Task: estimate the ML-r2SCAN result for Ba4 Co3 Mg1 O12 (R-3m).
Answer: fractional change in magnetic moment per fractional change in volume 0.5

Task: estimate the ML-r2SCAN result for La5Ga3Al (P63/mcm).
Answer: worst-axis resistivity scaling figure of merit ρ_0 × λ 42 ×10⁻¹⁶ Ω m²

Task: estimate the ML-r2SCAN result for O1 Sc2 Sn2 Sr2 (I4/mmm).
Answer: lightness (L*) 69

Q: What does ML-r2SCAN+rVV10 give for Br1 Hg2 I3 (Pmm2)?
A: The effective mass of electrons along the crystallographic c axis is 0.24 m₀.

Q: What does ML-r2SCAN+rVV10 give for Sc(NH3)2(MnH4)2 (Pbcn)?
A: The upper limit of the phonon spectrum is 3213 cm^-1.

Q: What does ML-r2SCAN+U give for SrVSeO6 (Cc)?
A: The 11 component of the elastic stiffness tensor in Voigt notation is 233 GPa.

Task: estimate the ML-r2SCAN result for BaYPt2 (Pmn21).
Answer: absorptive part of the interband relative permittivity at 1 eV 17

Task: estimate the ML-r2SCAN result for Ga3 H1 Zn3 (C2/m).
Answer: absorptive part of the interband relative permittivity at 5 eV 2.5

Q: What does ML-r2SCAN give for Au1 Ga1 Mg1 Ru1 (F-43m)?
A: The absorptive part of the interband relative permittivity at 1.25 eV is 19.

Task: estimate the ML-r2SCAN result for Ba5NiSb2TePd (Fm-3m).
Answer: estimated smallest direct gap 0.7 eV

Q: What does ML-r2SCAN+rVV10 give for Bi3 Si1 Th4 (P2/c)?
A: The lightness (L*) is 72.

Task: estimate the ML-r2SCAN and HSE06 result for Fe1 N4 W1 Zn2 (I-42m).
Answer: effective e_33 along the optimum direction 0.3 C m⁻²

Q: What does ML-PBEsol give for Au1 Ba1 In4 (Cmcm)?
A: The E-modulus is 64 GPa.

Task: estimate the ML-r2SCAN result for Y2Fe3Pt (R-3m).
Answer: absorptive part of the interband relative permittivity at 1.25 eV 34

Q: What does ML-r2SCAN give for Ag1 Au4 Ca1 Mg2 (R-3m)?
A: The worst-axis resistivity scaling figure of merit ρ_0 × λ is 20 ×10⁻¹⁶ Ω m².

Q: What does ML-r2SCAN give for Cu2 Fe1 Rh9 (P4/mmm)?
A: The 66 component of the elastic stiffness tensor in Voigt notation is 146 GPa.